Values estimated by a neural network (not first-principles results)

1. Li4TaN3O12 in #146: ML-DFT (r2SCAN) largest harvesting figure 1.17 GPa